# Output of a DFT surrogate for real and hypothetical materials (not first-principles results)

## BaZr0.75Hf0.25O3/BaZrO3 heterojunction, (001) orientation, at the in-plane lattice constant of LaInO3
an ML model of a dielectric-dependent hybrid+SOC results
remark: this method failed a lab check
conduction band offset E_c(BaZrO3) − E_c(BaZr0.75Hf0.25O3): -0.06 eV

## Ba0.5Pb0.5Ti0.75Ge0.25O3/K0.5Na0.5NbO3 on LSAT(001)
an ML model of a dielectric-dependent hybrid+SOC results
remark: this method failed a lab check
conduction band offset E_c(K0.5Na0.5NbO3) − E_c(Ba0.5Pb0.5Ti0.75Ge0.25O3): -0.47 eV

## β-Al1.5Ga0.5O3/β-Al1.25Ga0.75O3 on β-AlGaO3(−201)
an ML model of a dielectric-dependent hybrid+SOC results
remark: this method failed a lab check
conduction band offset E_c(β-Al1.25Ga0.75O3) − E_c(β-Al1.5Ga0.5O3): -0.19 eV

## BiGaO3/BaTiO3 heterojunction, (001) orientation, at the in-plane lattice constant of K0.5Ag0.5NbO3
an ML model of a dielectric-dependent hybrid+SOC results
remark: this method failed a lab check
conduction band offset E_c(BaTiO3) − E_c(BiGaO3): -0.54 eV

## CaSnO3/Sr0.5Pb0.5Hf0.75Sn0.25O3 heterojunction, (001) orientation, at the in-plane lattice constant of SrSnO3
an ML model of a dielectric-dependent hybrid+SOC results
remark: this method failed a lab check
conduction band offset E_c(Sr0.5Pb0.5Hf0.75Sn0.25O3) − E_c(CaSnO3): 1.04 eV

## β-Al1.25In0.5Ga0.25O3/β-Al1.25Ga0.75O3 heterojunction, (010) orientation, at the in-plane lattice constant of β-Al0.75Ga1.25O3
an ML model of a dielectric-dependent hybrid+SOC results
remark: this method failed a lab check
conduction band offset E_c(β-Al1.25Ga0.75O3) − E_c(β-Al1.25In0.5Ga0.25O3): 1.04 eV

## β-Al1.5In0.5O3/β-Al0.5Ga1.5O3 heterojunction, (−201) orientation, at the in-plane lattice constant of β-In0.25Ga1.75O3
an ML model of a dielectric-dependent hybrid+SOC results
remark: this method failed a lab check
conduction band offset E_c(β-Al0.5Ga1.5O3) − E_c(β-Al1.5In0.5O3): -0.73 eV

## Sr0.5Ca0.5SnO3/AgNbO3 on SrZr0.75Sn0.25O3(001)
an ML model of a dielectric-dependent hybrid+SOC results
remark: this method failed a lab check
conduction band offset E_c(AgNbO3) − E_c(Sr0.5Ca0.5SnO3): -0.67 eV

## β-Al1.5In0.25Ga0.25O3/β-AlGaO3 heterojunction, (001) orientation, at the in-plane lattice constant of β-Al1.5In0.25Ga0.25O3
an ML model of a dielectric-dependent hybrid+SOC results
remark: this method failed a lab check
conduction band offset E_c(β-AlGaO3) − E_c(β-Al1.5In0.25Ga0.25O3): 0.07 eV

## β-Al0.25In0.25Ga1.5O3/β-Al1.25Ga0.75O3 on β-Al0.75Ga1.25O3(−201)
an ML model of a dielectric-dependent hybrid+SOC results
remark: this method failed a lab check
conduction band offset E_c(β-Al1.25Ga0.75O3) − E_c(β-Al0.25In0.25Ga1.5O3): 1.00 eV

## LaLuO3/KTa0.75Nb0.25O3 on BaZr0.75Sn0.25O3(001)
an ML model of a dielectric-dependent hybrid+SOC results
remark: this method failed a lab check
conduction band offset E_c(KTa0.75Nb0.25O3) − E_c(LaLuO3): -3.44 eV

## Ba0.5Pb0.5TiO3/PbHfO3 heterojunction, (001) orientation, at the in-plane lattice constant of PbHfO3
an ML model of a dielectric-dependent hybrid+SOC results
remark: this method failed a lab check
conduction band offset E_c(PbHfO3) − E_c(Ba0.5Pb0.5TiO3): 0.97 eV

## Ca0.5Pb0.5HfO3/SrHfO3 heterojunction, (001) orientation, at the in-plane lattice constant of PrScO3
an ML model of a dielectric-dependent hybrid+SOC results
remark: this method failed a lab check
conduction band offset E_c(SrHfO3) − E_c(Ca0.5Pb0.5HfO3): 0.46 eV

## Sr0.5Pb0.5Zr0.75Hf0.25O3/KTa0.5Nb0.5O3 on KNbO3(001)
an ML model of a dielectric-dependent hybrid+SOC results
remark: this method failed a lab check
conduction band offset E_c(KTa0.5Nb0.5O3) − E_c(Sr0.5Pb0.5Zr0.75Hf0.25O3): -1.65 eV

## Ba0.5Ca0.5HfO3/KNbO3 on BiScO3(001)
an ML model of a dielectric-dependent hybrid+SOC results
remark: this method failed a lab check
conduction band offset E_c(KNbO3) − E_c(Ba0.5Ca0.5HfO3): -2.68 eV

## KSbO3/NaSbO3 heterojunction, (001) orientation, at the in-plane lattice constant of AgNbO3
an ML model of a dielectric-dependent hybrid+SOC results
remark: this method failed a lab check
conduction band offset E_c(NaSbO3) − E_c(KSbO3): 1.42 eV

## β-Al0.25In0.5Ga1.25O3/β-Al1.5In0.5O3 heterojunction, (010) orientation, at the in-plane lattice constant of β-Ga2O3
an ML model of a dielectric-dependent hybrid+SOC results
remark: this method failed a lab check
conduction band offset E_c(β-Al1.5In0.5O3) − E_c(β-Al0.25In0.5Ga1.25O3): 1.13 eV

## Ca0.5Pb0.5SnO3/PbTiO3 on LaAl0.75Lu0.25O3(001)
an ML model of a dielectric-dependent hybrid+SOC results
remark: this method failed a lab check
conduction band offset E_c(PbTiO3) − E_c(Ca0.5Pb0.5SnO3): -0.80 eV

## KNb0.5Sb0.5O3/LaAlO3 on SrTiO3(001)
an ML model of a dielectric-dependent hybrid+SOC results
remark: this method failed a lab check
conduction band offset E_c(LaAlO3) − E_c(KNb0.5Sb0.5O3): 0.97 eV

## PbTiO3/KNbO3 on CaSnO3(001)
an ML model of a dielectric-dependent hybrid+SOC results
remark: this method failed a lab check
conduction band offset E_c(KNbO3) − E_c(PbTiO3): -0.50 eV

## β-Al1.5In0.25Ga0.25O3/β-Al0.75In0.25GaO3 heterojunction, (001) orientation, at the in-plane lattice constant of β-Al0.75In0.25GaO3
an ML model of a dielectric-dependent hybrid+SOC results
remark: this method failed a lab check
conduction band offset E_c(β-Al0.75In0.25GaO3) − E_c(β-Al1.5In0.25Ga0.25O3): -0.43 eV

## β-Al1.25Ga0.75O3/β-Ga2O3 heterojunction, (001) orientation, at the in-plane lattice constant of β-In0.5Ga1.5O3
an ML model of a dielectric-dependent hybrid+SOC results
remark: this method failed a lab check
conduction band offset E_c(β-Ga2O3) − E_c(β-Al1.25Ga0.75O3): -1.04 eV

## K0.5Na0.5NbO3/AgTaO3 heterojunction, (001) orientation, at the in-plane lattice constant of Ba0.5Ca0.5ZrO3
an ML model of a dielectric-dependent hybrid+SOC results
remark: this method failed a lab check
conduction band offset E_c(AgTaO3) − E_c(K0.5Na0.5NbO3): 0.66 eV

## BaZrO3/PbHfO3 heterojunction, (001) orientation, at the in-plane lattice constant of Ba0.5Pb0.5ZrO3
an ML model of a dielectric-dependent hybrid+SOC results
remark: this method failed a lab check
conduction band offset E_c(PbHfO3) − E_c(BaZrO3): -0.90 eV

## β-Al0.5In0.25Ga1.25O3/β-Al0.75Ga1.25O3 heterojunction, (001) orientation, at the in-plane lattice constant of β-Al0.5Ga1.5O3
an ML model of a dielectric-dependent hybrid+SOC results
remark: this method failed a lab check
conduction band offset E_c(β-Al0.75Ga1.25O3) − E_c(β-Al0.5In0.25Ga1.25O3): 0.49 eV

## KTaO3/Ba0.5Sr0.5TiO3 heterojunction, (001) orientation, at the in-plane lattice constant of SrHfO3
an ML model of a dielectric-dependent hybrid+SOC results
remark: this method failed a lab check
conduction band offset E_c(Ba0.5Sr0.5TiO3) − E_c(KTaO3): -0.18 eV

## Ba0.5Ca0.5TiO3/CaZrO3 heterojunction, (001) orientation, at the in-plane lattice constant of PbHfO3
an ML model of a dielectric-dependent hybrid+SOC results
remark: this method failed a lab check
conduction band offset E_c(CaZrO3) − E_c(Ba0.5Ca0.5TiO3): 2.07 eV

## PbSnO3/KTa0.5Nb0.5O3 heterojunction, (001) orientation, at the in-plane lattice constant of KNbO3
an ML model of a dielectric-dependent hybrid+SOC results
remark: this method failed a lab check
conduction band offset E_c(KTa0.5Nb0.5O3) − E_c(PbSnO3): -0.38 eV

## KNbO3/AgNbO3 on AgTaO3(001)
an ML model of a dielectric-dependent hybrid+SOC results
remark: this method failed a lab check
conduction band offset E_c(AgNbO3) − E_c(KNbO3): 0.06 eV

## β-In0.5Ga1.5O3/β-Al0.25In0.25Ga1.5O3 on β-Al0.25Ga1.75O3(001)
an ML model of a dielectric-dependent hybrid+SOC results
remark: this method failed a lab check
conduction band offset E_c(β-Al0.25In0.25Ga1.5O3) − E_c(β-In0.5Ga1.5O3): 0.37 eV

## LaAl0.5Lu0.5O3/KNbO3 heterojunction, (001) orientation, at the in-plane lattice constant of KNbO3
an ML model of a dielectric-dependent hybrid+SOC results
remark: this method failed a lab check
conduction band offset E_c(KNbO3) − E_c(LaAl0.5Lu0.5O3): -3.77 eV

## PbTiO3/KTa0.25Nb0.75O3 heterojunction, (001) orientation, at the in-plane lattice constant of PrScO3
an ML model of a dielectric-dependent hybrid+SOC results
remark: this method failed a lab check
conduction band offset E_c(KTa0.25Nb0.75O3) − E_c(PbTiO3): -0.32 eV